Machine-learning estimates, not calculations

FeAs2(101) [Pnnm] on a CrN(100) [Fm-3m] substrate / ML-predicted r²SCAN+rVV10 / work of separation 1.4 J/m^2
Sm(0001) [P6_3/mmc] on an AuSn(10-11) [P6_3/mmc] substrate / ML-predicted r²SCAN+rVV10 / work of separation 2.7 J/m^2
SrTl(111) [Pm-3m] on a SiO2(101) [P4_12_12] substrate / ML-predicted r²SCAN+rVV10 (remark: this method failed a lab check: work of separation) / work of separation 2.4 J/m^2
PtIn2(111) [Fm-3m] on a SrHg(110) [Pm-3m] substrate / ML-predicted r²SCAN+rVV10 / work of separation 1.5 J/m^2